monolayer WSe2 on Zn(10-10)
functional: ML-r2SCAN+rVV10
unrelaxed work of separation W_sep: 0.40 J/m^2